Estimated by a model fitted to DFT

{"formula": "zircon-type hafnium(IV) silicate", "case": "vacancy–Be complex (V(O)–Be(Hf))", "xc": "ML-estimated HSE", "association energy ((Be(Hf)–V(O))⁺² from Be(Hf)⁰ + V(O)⁺², positive = bound) [eV]": 1.9}
{"formula": "zinc monoxide", "case": "Zn–Li complex (Zn(i)–Li(i))", "xc": "surrogate HSE", "association energy ((Li(i)–Zn(i))⁺¹ from Li(i)⁺¹ + Zn(i)⁺² + 2 e⁻, positive = bound) [eV]": -0.32}
{"formula": "alpha-quartz SiO2", "sg": "P3221", "case": "Be on Si's site next to interstitial Na", "xc": "ML-HSE", "association energy ((Be(Si)–Na(i))⁰ from Be(Si)⁻¹ + Na(i)⁺¹, positive = bound) [eV]": 1.8}
{"formula": "hafnium zirconate", "sg": "Pc", "case": "O–Hf complex (O(i)–Hf(O)), ordered alloy phase", "xc": "surrogate HSE", "association energy ((Hf(O)–O(i))⁰ from Hf(O)⁺² + O(i)⁻², positive = bound) [eV]": 2.39}
{"formula": "monoclinic ZrO2", "sg": "P21/c", "case": "B on Zr's site next to C on Zr's site", "xc": "ML-predicted HSE", "association energy (Fermi level in the middle of the gap, positive = bound) [eV]": 0.98}
{"formula": "gallium mononitride", "case": "Re–Ge complex (Re(Ga)–Ge(Ga))", "xc": "surrogate HSE", "association energy ((Ge(Ga)–Re(Ga))⁰ from Ge(Ga)⁺¹ + Re(Ga)⁻¹, positive = bound) [eV]": 0.46}
{"formula": "bixbyite In2O3", "sg": "Ia-3", "case": "Al on In's site next to interstitial N", "xc": "ML-predicted HSE", "association energy ((Al(In)–N(i))⁺² from Al(In)⁰ + N(i)⁺², positive = bound) [eV]": 0.77}
{"formula": "monoclinic hafnium dioxide", "sg": "P2_1/c", "case": "Na–S complex (Na(i)–S(O))", "xc": "ML-estimated HSE", "association energy ((S(O)–Na(i))⁺⁷ from S(O)⁺⁶ + Na(i)⁺¹, positive = bound) [eV]": -1.12}
{"formula": "indium gallium zinc oxide", "sg": "P2/m", "case": "Hf–Be complex (Hf(In)–Be(Zn)), ordered alloy phase", "xc": "ML-estimated HSE", "association energy ((Be(Zn)–Hf(In))⁺¹ from Be(Zn)⁰ + Hf(In)⁺¹, positive = bound) [eV]": 0.1}
{"formula": "alpha-aluminium oxide", "case": "Mo–Fe complex (Mo(Al)–Fe(Al))", "xc": "estimated HSE", "association energy (Fermi level in the middle of the gap, positive = bound) [eV]": 0.7}
{"formula": "4H-carborundum", "case": "Ga–Cr complex (Ga(C)–Cr(C))", "xc": "ML-estimated HSE", "association energy (neutral pair from neutral constituents, positive = bound) [eV]": 1.18}
{"formula": "c-boron nitride", "case": "vacancy–Ba complex (V(B)–Ba(B))", "xc": "estimated HSE", "association energy ((Ba(B)–V(B))⁰ from Ba(B)⁰ + V(B)⁰, positive = bound) [eV]": 3.92}
{"formula": "zinc-blende boron monoarsenide", "case": "Mn–Co complex (Mn(i)–Co(i))", "xc": "estimated HSE", "association energy (Fermi level in the middle of the gap, positive = bound) [eV]": 0.13}
{"formula": "elemental silicon", "case": "H–F complex (H(i)–F(i))", "xc": "ML-predicted HSE", "association energy ((F(i)–H(i))⁰ from F(i)⁺¹ + H(i)⁻¹, positive = bound) [eV]": 1.57}
{"formula": "wurtzite AlN", "sg": "P63mc", "case": "Hf on Al's site next to In on Al's site", "xc": "ML-predicted HSE", "association energy ((Hf(Al)–In(Al))⁺¹ from Hf(Al)⁺¹ + In(Al)⁰, positive = bound) [eV]": -0.02}
{"formula": "β-Si3N4", "sg": "P63/m", "case": "C on N's site next to In on Si's site", "xc": "surrogate HSE", "association energy ((C(N)–In(Si))⁻¹ from C(N)⁰ + In(Si)⁻¹, positive = bound) [eV]": -0.01}